# Approximate values from a learned model for real and hypothetical materials (not calculations)

BaGe<sub>2</sub>Te<sub>2</sub>Se<sub>3</sub> (space group #1) by ML-r2SCAN + spin-orbit coupling → magnitude of the valence-band spin splitting 35.93 meV
C<sub>12</sub>H<sub>20</sub>Te<sub>4</sub> (space group #4) by ML-r2SCAN + spin-orbit coupling → magnitude of the valence-band spin splitting 17.40 meV
C<sub>6</sub>H<sub>14</sub>Cl<sub>3</sub>Ru<sub>2</sub>NaO<sub>8</sub> (space group #2) by ML-r2SCAN + spin-orbit coupling → magnitude of the valence-band spin splitting 0.00 meV
RbOs(BO3)2 (space group P-1) by ML-r2SCAN + spin-orbit coupling → magnitude of the valence-band spin splitting 0.00 meV
InCsTe<sub>2</sub> (space group #15) by ML-r2SCAN + spin-orbit coupling → magnitude of the valence-band spin splitting 0.00 meV
AuAg<sub>2</sub>AsS<sub>4</sub> (space group #42) by ML-r2SCAN + spin-orbit coupling → magnitude of the valence-band spin splitting 6.26 meV
C16H10N4O8Sn2 (space group P21/c) by ML-r2SCAN + spin-orbit coupling → magnitude of the valence-band spin splitting 0.00 meV
HfPO4 (space group Cm) by ML-r2SCAN + spin-orbit coupling → magnitude of the valence-band spin splitting 2.08 meV